A fitted model's guesses for possibly hypothetical materials (not simulated directly)

Cr5CsBS9 in R-3m, no. 166 was studied in ML-HSE06, where its estimated band gap equals 1.75 eV.

Within ML-r2SCAN+rVV10, AlB4H15 in P2/m, no. 10 is found to have an estimated band gap of 5.92 eV.

Within ML-r2SCAN, Re2Tb2Na8N2O11 in P21/c, no. 14 is found to have a hole mass of 12.7 m_e.

amorphous Si0.86Mg0.14O1.09N0.51 was studied in ML-r2SCAN (remark: a learned potential made the glass), where its estimated gap with tail states equals 3.61 eV.

Within ML-HSE06, an antimony-on-selenium substitution (Sb_{Se}) in CdCu2GeSe4 in I-42m, no. 121 (remark: further charges may be stable) is found to have a transition level above valence band (+1/0) of 0.17 eV.

Within ML-r2SCAN+rVV10, Mn30H16TlN6O2 in P-1, no. 2 is found to have a formation energy of -0.32 eV/atom.

ZnRh2Mg in Imma, no. 74 was studied in ML-r2SCAN, where its formation energy equals -0.41 eV/atom.

Within ML-r2SCAN+rVV10 with HSE06 band edges, cubic ScAl3(111)/cubic PbSe(100), fit 3 (remark: this method failed a lab check) is found to have an electron barrier of -0.25 eV.

Al4InZnAs5Te in Pc, no. 7 was studied in ML-r2SCANh, where its formation energy equals -0.58 eV/atom.

Within ML-r2SCAN+rVV10, amorphous Te37Ge34Si29 (remark: a learned potential made the glass) is found to have a Young's modulus of 41.7 GPa.

Within ML-r2SCAN+rVV10 with HSE06 band edges, ML h-BN contacted by TiSe2 (remark: this method failed a lab check) is found to have an electron barrier of 3.99 eV.

amorphous Si0.57Ta0.32Hf0.11O0.86N0.86 was studied in ML-r2SCAN+rVV10 (remark: a learned potential made the glass), where its Young's modulus equals 140 GPa.